ML estimates for possibly hypothetical materials (not simulated directly):

| Formula | Functional | Unrelaxed work of separation W_sep [J/m^2] |
|---|---|---|
| Rh (111)–1L-GaTe interface | ML-r2SCAN+rVV10 | 1.46 |